A fitted model's guesses.

ZnSe0.9375S0.0625/ZnSe0.875S0.125 on a (001) InP substrate; ML-HSE06 + spin-orbit coupling (remark: this method failed a lab check); valence band offset (first layer relative to the second layer): 0.00 eV
cubic Os2TaGa (Fm-3m, No. 225); ML-r2SCAN; heat of formation: -0.38 eV per atom
RhSi15C16 (Cm); ML-r²SCAN+rVV10; bulk modulus: 226 GPa
monoclinic Ca2MnMoO6 (P21/c, No. 14), (001) facet, from the bulk band edges; ML-r²SCAN+U; ionisation energy: 3.63 eV